Compound; Symmetry; Case; Functional; Remark; Result
CaAu; Cmcm; gold–calcium anti-site defect pair, charge: 0; ML-DFT (r2SCAN); -; energy to exchange two nearby atoms 2.90 eV
GaVO₄ (gallium vanadate); Fmmm; -; ML-DFT (r2SCAN); -; predicted band gap 3.15 eV
Zr₂Sc₄Al₃FePd; Imm2; -; ML-DFT (r2SCAN); -; formation energy -0.44 eV/atom
non-crystalline 76.2SiO₂·19Al₂O₃·4.8TiO₂; -; -; ML-DFT (r2SCAN); a learned potential made the glass; formation energy -2.97 eV/atom
ZrZn₃; I4/mmm; -; ML-DFT (r2SCAN); -; phonon-limited resistivity at 300 K 21.8 μΩ cm
CuScZrS₄; Imma; -; ML-DFT (r2SCAN); -; mean electron effective mass 0.35 m_e
LaHgGaSnO₆; Pc; -; ML-r²SCANh; without LO-TO splitting; highest zone-center phonon frequency 698 cm-1
SrNi₄SbP₂; F4̄3m; -; ML-DFT (r2SCAN); -; predicted band gap 0.00 eV
amorphous Si59B26P15 oxide; -; -; ML-DFT (r2SCAN); a learned potential made the glass; static dielectric constant 3.84
Cd₂SeTe (001) contacted by TaMoN; -; -; ML-DFT (r2SCAN); -; interface energy 0.12 J/m²
CsPaTiTe₅; Pmma; -; ML-r²SCAN+rVV10; -; predicted band gap 0.00 eV
InₓGa₁₋ₓAs (x = 0.375)/In₀.₆₂₅Ga₀.₃₇₅As₀.₆₂₅P₀.₃₇₅ heterojunction, pseudomorphic on InP(001); -; -; ML-HSE06 + spin-orbit coupling; this method failed a lab check; hole barrier from the first layer into the second 0.16 eV
CaY3ClO8F3; C2221; -; ML-r²SCAN and HSE06; -; electronic permittivity 3.16
Pm-3m RuAl(110) on I4/mmm ZrF4(001); -; -; ML-r²SCAN+rVV10 with HSE06 band edges; this method failed a lab check; electron barrier 0.87 eV
non-crystalline 54.6ZnO·31.7HfO₂·9.3Ga₂O₃·4.4SnO₂; -; -; ML-r²SCAN+rVV10; a learned potential made the glass; Young's modulus 112 GPa
ordered Cs₀.₅Na₀.₅FeSiO₄; P2₁; -; ML-r²SCAN+U, with HSE06's ε∞; -; static dielectric constant 6.9
amorphous Mg56As38Ti6 oxynitride with 25% N; -; -; ML-DFT (r2SCAN); a learned potential made the glass; formation energy -2.12 eV/atom
GdCu₈Se₂ClO₉; Cc; -; ML-DFT (r2SCAN); -; formation energy -0.97 eV/atom
Sc₂Al; P6₃/mmc; Scᵢ diffusion, path: the easiest; ML-r²SCAN on a learned potential's paths; -; migration barrier 0.27 eV
SrSn(TeO₃)₂; Pnma; temperature: 300; ML-DFT (r2SCAN); -; mean lattice thermal conductivity with one isotope of each element at 300 K by the Boltzmann equation in r2SCAN 1.09 W/(m K)
SrHfₓSn₁₋ₓO₃ (x = 0.25)/BaTiO₃ heterojunction, pseudomorphic on LaScO₃(001); -; -; an ML model of a dielectric-dependent hybrid + spin-orbit coupling; this method failed a lab check; hole barrier from the first layer into the second -0.96 eV
film of LiCl (100) (Fm3̄m) on SnSe (100) (Pnma); -; -; ML-r²SCAN+rVV10; this method failed a lab check; work of separation 0.25 J/m²
non-crystalline 64.8HfO₂·23.5ZrO₂·8.4La₂O₃·3.4Y₂O₃; -; -; ML-r²SCAN with HSE06's shift; "a learned potential made the glass; this method failed a lab check"; predicted Tauc gap 5.36 eV
Ba₃Sn₆BiP₃; P2/m; (001) surface plane; ML-r²SCAN+rVV10; -; surface energy 0.50 J/m2
RaCu₂O₂; I4₁/amd; lanthanum substitutional on radium (La_{Ra}); ML-hybrid DFT (HSE06); further charges may be stable; transition level above valence band (+1/0) 2.53 eV
amorphous As53Li33B14 oxide; -; -; ML-r²SCAN+rVV10; a learned potential made the glass; Young's modulus 51.8 GPa
ZrGe₂O₆; P4₂/mnm; temperature: 300; ML-DFT (r2SCAN); -; mean lattice thermal conductivity with one isotope of each element at 300 K by the Boltzmann equation in r2SCAN 9.2 W/(m K)
LaPtN₂F; C222₁; -; ML-r²SCANh; -; static dielectric constant 21.9
Ca₃Zr₅CdSn₃O₂₀; P2; evaluated at temperature T = 300 K; ML-DFT (r2SCAN); -; isotopically pure lattice thermal conductivity 2.68 W/(m K)
Cu₇Ni₇Sb₂; P6̄2m; -; ML-DFT (r2SCAN); -; shear modulus 50 GPa
Fe₂Co₅Si; Pbam; (010) surface plane; ML-DFT-PBEsol; -; work function 4.79 eV
MgHfPt2Sn2; P4; -; ML-r²SCAN+rVV10; -; bulk modulus 129 GPa